## Pd2Pt5Al in I4/mmm
ML-r²SCAN results
bulk modulus: 234 GPa

## IrRu2O7 in P3
ML-r2SCAN+U+rVV10 results
bulk modulus: 167 GPa

## ScRhZn11 in C2/m
ML-r²SCAN results
bulk modulus: 105 GPa

## K15Zr10I27Br18 in P63/mmc
ML-r2SCAN+rVV10 results
bulk modulus: 14 GPa

## Zr10ScTiAu4 in P-4m2
ML-r²SCAN results
bulk modulus: 117 GPa

## Sr18NiTi8O36 in C2/m
ML-r²SCAN results
bulk modulus: 131 GPa

## YZrCo in P-62m
ML-r²SCAN results
bulk modulus: 83 GPa

## GaP5 in P21/m
ML-r²SCAN results
bulk modulus: 44 GPa

## La2Zn2SnGa in P3m1
ML-r²SCAN results
bulk modulus: 61 GPa

## HfGaZnN in Cmcm
ML-r²SCAN results
bulk modulus: 142 GPa

## HfTa4Os5 in P4/mmm
ML-r²SCAN results
bulk modulus: 275 GPa

## K2Sc3InCu2S8 in P42/nmc
ML-r2SCAN+rVV10 results
bulk modulus: 54 GPa

## UPdIn in P-62m
ML-r²SCAN results
bulk modulus: 94 GPa

## FePdSb in I-4m2
ML-r²SCAN results
bulk modulus: 106 GPa

## PbGa(PO4)2 in C2/m
ML-r²SCAN results
bulk modulus: 71 GPa

## MgCaIn2F6 in Fm-3m
ML-r²SCAN results
bulk modulus: 67 GPa

## Ba2Ni2SbP in P-6m2
ML-r²SCAN results
bulk modulus: 64 GPa

## Sr2Rh2Hf in Immm
ML-r²SCAN results
bulk modulus: 57 GPa

## Ir2Te2O5(TeO3)2 in P21/c
ML-r²SCAN results
bulk modulus: 43 GPa

## Au5MgSb in P4/mmm
ML-r²SCAN results
bulk modulus: 107 GPa

## MgZn2Ni6As4P2 in Fmm2
ML-r²SCAN results
bulk modulus: 124 GPa

## Mg2IrZn2 in C2/m
ML-r²SCAN results
bulk modulus: 86 GPa

## ScMg6Ag in P2221
ML-r²SCAN results
bulk modulus: 46 GPa

## VCo2Si4 in Immm
ML-r²SCAN results
bulk modulus: 194 GPa